Task: estimate the ML-DFT (r2SCAN) result for the (013) surface of monoclinic ZnGaPO [P21] (from the bulk band edges).
Answer: ionization energy 5.38 eV